Approximate values from a learned model for real and hypothetical materials (not simulated directly).

ML-HSE06 predicts that the (001) surface plane of Cu3Mo2O9 [P-1] (from the bulk band edges) has an ionization energy of 8.7 eV.